Surrogate-model predictions

* orthorhombic germanium selenide (001)/cubic K₃OI(100): ML-r2SCAN+rVV10 work of separation 1 J/m²
* cubic nickel monoaluminide (110)/orthorhombic molybdenum trioxide (100): ML-r2SCAN+rVV10 (remark: this method failed a lab check: work of separation) work of separation 1.2 J/m²
* cubic copper(110)/trigonal AgScSe₂(10-10): ML-r2SCAN+rVV10 (remark: this method failed a lab check: work of separation) work of separation 1.6 J/m²
* magnesium tungstate (010)/lanthanum(111) interface: ML-r2SCAN+rVV10 (remark: this method failed a lab check: a work of adhesion's change between two substrates) work of separation 1.3 J/m²